Surrogate-model predictions

We ran surrogate HSE06 on the sulfur–beryllium complex (SC–BeC) in 4H-silicon carbide (P6$_{3}$mc) and found that its binding energy (positive if they attract) (Be_C(-1) + S_C(+2) → Be_C–S_C(+1)) is 1.29 eV.
When Ca on Hf's site next to I on O's site in monoclinic HfO2 (P21/c) is calculated with ML-HSE06 (remark: shallow levels aren't counted), the transition level above valence band (+5/+3) is 0.43 eV.